Machine-learning estimates.

With ML-r2SCAN+rVV10, we obtain for SiAsS in P3m1 a highest Γ-point LO phonon wavenumber of 562 cm-1.

Calculations on CaCu3O4 in P3m1 with ML-r²SCAN yield a highest Γ-point LO phonon wavenumber of 632 cm-1.

With ML-r2SCAN+rVV10, we obtain for Rb2AgBr3 in Pnma a highest Γ-point LO phonon wavenumber of 151 cm-1.

Calculations on ordered Ba0.5Sr0.5NbF7 in R3c with ML-r²SCAN yield a highest Γ-point LO phonon wavenumber of 696 cm-1.

Calculations on ordered GdHf0.5Zr0.5InO5 in P-1 with ML-r²SCAN yield a highest Γ-point LO phonon wavenumber of 738 cm-1.

Calculations on Cd2F3 in C2/c with ML-r²SCAN yield a highest Γ-point LO phonon wavenumber of 419 cm-1.

Calculations on Fe2RhBO6 in Pna21 with ML-r²SCAN yield a highest Γ-point LO phonon wavenumber of 1054 cm-1.

Calculations on FeGaSO6 in P-31c with ML-r²SCAN yield a highest Γ-point LO phonon wavenumber of 932 cm-1.

Calculations on GeTaO4 in P212121 with ML-r²SCAN yield a highest Γ-point LO phonon wavenumber of 943 cm-1.

Calculations on Ca2AlRbSe4 in P2/m with ML-r2SCAN+rVV10 yield a highest Γ-point LO phonon wavenumber of 345 cm-1.

With ML-r²SCAN, we obtain for Li4SnSe4 in Pnma a highest Γ-point LO phonon wavenumber of 381 cm-1.

With ML-r²SCAN, we obtain for Li3OF in Pm-3m a highest Γ-point LO phonon wavenumber of 702 cm-1.

With ML-r2SCAN+rVV10, we obtain for MgAg2SnO4 in I222 a highest Γ-point LO phonon wavenumber of 676 cm-1.

Calculations on Mg4Ag8Sn4TeSe8S7 in P21 with ML-r2SCAN+rVV10 yield a highest Γ-point LO phonon wavenumber of 375 cm-1.

Calculations on C18H38FeN14Ni in P-1 with ML-r2SCAN+rVV10 yield a highest Γ-point LO phonon wavenumber of 3431 cm-1.

With ML-r²SCAN, we obtain for ZrTl3SnF10 in P-3m1 a highest Γ-point LO phonon wavenumber of 573 cm-1.

With ML-r2SCAN+U, we obtain for Rb2NaAlF6 in Fm-3m a highest Γ-point LO phonon wavenumber of 628 cm-1.

Calculations on BRhPb2O6 in P-1 with ML-r²SCAN yield a highest Γ-point LO phonon wavenumber of 1213 cm-1.

With ML-r2SCAN+rVV10, we obtain for LiCaBr3 in P21/m a highest Γ-point LO phonon wavenumber of 359 cm-1.

Calculations on Sr7GeMo4O21 in C2/m with ML-r²SCAN yield a highest Γ-point LO phonon wavenumber of 905 cm-1.

With ML-r²SCAN, we obtain for Mg3SeS2 in P-3m1 a highest Γ-point LO phonon wavenumber of 386 cm-1.

Calculations on BaGe2PN5 in Pna21 with ML-r²SCAN yield a highest Γ-point LO phonon wavenumber of 1118 cm-1.

With ML-r²SCAN, we obtain for Ir2O(AsO4)2 in P41212 a highest Γ-point LO phonon wavenumber of 939 cm-1.

Calculations on Zn2As2O7 in C2/c with ML-r²SCAN yield a highest Γ-point LO phonon wavenumber of 975 cm-1.

With ML-r2SCAN+rVV10, we obtain for CaY2Te4 in Cmcm a highest Γ-point LO phonon wavenumber of 220 cm-1.

Calculations on ZnFeF4 in Cmmm with ML-r2SCAN+U yield a highest Γ-point LO phonon wavenumber of 528 cm-1.

With ML-r²SCAN, we obtain for Ag2CuScF7 in Pnma a highest Γ-point LO phonon wavenumber of 587 cm-1.

With ML-r²SCAN, we obtain for Sr2Lu4Ga15Te17P9 in P-1 a highest Γ-point LO phonon wavenumber of 381 cm-1.

With ML-r²SCAN, we obtain for Si3N4 in P63/m a highest Γ-point LO phonon wavenumber of 1171 cm-1.

With ML-r2SCAN+U, we obtain for Sr3CuPb2O6 in C2 a highest Γ-point LO phonon wavenumber of 582 cm-1.

With ML-r2SCAN+rVV10, we obtain for Sr2MgBe9BiP7 in Cmc21 a highest Γ-point LO phonon wavenumber of 642 cm-1.

Calculations on K2Sr6Sb5HO in I4/mcm with ML-r2SCAN+rVV10 yield a highest Γ-point LO phonon wavenumber of 859 cm-1.